Estimated by a model fitted to DFT

Within ML-HSE06, one Se atom in place of a host C atom immediately neighbouring Be occupying one C site in diamond is found to have a complex binding energy with E_F at mid-gap of 5.32 eV. Within surrogate HSE06, Ca on Ge's site next to Sc on Ge's site in α-quartz GeO2 (space group P3121) is found to have a binding energy (positive if they attract) (Ca_Ge(0) + Sc_Ge(0) → Ca_Ge–Sc_Ge(0)) of 1.77 eV. An extra N atom between lattice sites next to a single In vacancy in In0.5Ga0.5As, with In and Ga in alternate (001) planes (the real alloy is mostly random) was studied in ML-predicted HSE06, where its fixed-charge binding energy for v_In(-1) + N_i(+1) → v_In–N_i(0) equals 1.77 eV. Within ML-estimated HSE06, La on the Hf sublattice and B substituting for Hf side by side in polar orthorhombic HfO2 is found to have a neutral binding energy of 1.65 eV. The 0 state of the interstitial Zn atom in Ga2O3 (space group C2/m) (β-phase) was studied in ML-r2SCAN, where its migration barrier equals 0.48 eV. Within ML-predicted HSE06, the O_i defect and substitutional Sb on the C site on neighbouring sites in 4H-SiC (space group P63mc) is found to have a binding energy when E_F lies at mid-gap of 0.12 eV. Al on Mo's site next to Cu on Mo's site in 2H-MoS2 (space group P63/mmc) was studied in surrogate HSE06, where its charge-conserving binding energy for Al_Mo(-1) + Cu_Mo(0) + h⁺ → Al_Mo–Cu_Mo(0) equals 0.71 eV. The Ba_Zn-C_Zn complex in zinc-blende ZnS (space group F-43m) was studied in ML-predicted HSE06 (remark: shallow levels aren't counted), where its E(+2/0) − E_VBM equals 1.58 eV. Ga on In's site next to P on In's site in bixbyite In2O3 (space group Ia-3) was studied in ML-estimated HSE06, where its binding energy with the Fermi level at the conduction band's bottom equals 0.18 eV. Within surrogate HSE06, Fe on Zr's site next to Y on Hf's site in HfZrO4 (space group Pc) (an ordered alloy) (remark: shallow levels aren't counted) is found to have a E(-3/-4) − E_VBM of 5.4 eV. A complex of one Li atom in an interstitial position and an extra K atom between lattice sites at nearest-neighbour separation in α-quartz SiO2 was studied in estimated HSE06, where its neutral-state association energy equals 3.83 eV. One Si atom in place of a host Y atom paired with the Nb-on-Y substitution at nearest-neighbour distance in bixbyite Y2O3 was studied in estimated HSE06 (remark: shallow levels aren't counted), where its -1/-2 thermodynamic level (from VBM) equals 5.33 eV. Vacancy-assisted N on Si sites (with V_Si) in the -2 charge state in Si (diamond-cubic) was studied in surrogate HSE06, where its activation energy for migration equals 2.65 eV. Within ML-estimated HSE06, Cd on Al's site next to interstitial Cu in α-Al2O3 is found to have a complex binding energy, Cd_Al(-1) + Cu_i(+2) → Cd_Al–Cu_i(+1) of 1.07 eV. Within surrogate HSE06, Br on O's site next to a vacancy of Al in rhombohedral LaAlO3 (space group R-3c) (remark: shallow levels aren't counted) is found to have a +2/+1 thermodynamic level below the CBM of 4.42 eV. Interstitial tin diffusion in CdTe (space group F-43m) (zinc-blende, charge 0) was studied in ML-predicted HSE06, where its energy barrier for diffusion (excluding formation) equals 0.63 eV. Within ML-predicted HSE06, the nearest-neighbour configuration of Si occupying one Ti site and Si occupying one Ti site in anatase TiO2 (space group I41/amd) is found to have a neutral complex dissociation energy of 0.28 eV. Within ML-predicted HSE06, Mn in interstitial configuration in charge state +1 in Ge (diamond-cubic) is found to have a migration barrier of 0.34 eV. Within surrogate HSE06, Sn on Al's site next to interstitial Mn in w-AlN (remark: shallow levels aren't counted) is found to have an energy of the +1/0 transition above the valence band top of 4.12 eV. Within estimated HSE06, Sr on Ce's site next to interstitial Cu in ceria (CeO2) (space group Fm-3m) is found to have a neutral complex dissociation energy of 4.51 eV. In at a site normally held by W and the Re_W substitutional defect side by side in 2H-WSe2 was studied in ML-HSE06, where its binding energy of the pair in charge state 0 equals 0.44 eV. A S atom occupying an O site beside As replacing an O atom in sinoite (Si2N2O) was studied in ML-estimated HSE06, where its binding energy at E_F = the conduction band's bottom equals -0.3 eV.